Estimates, from a fitted model

The ML-estimated band gap of Fe₀.₁₂₇₅Sr₀.₀₄₂₅ZrSe₂ takes the value 0.68 eV.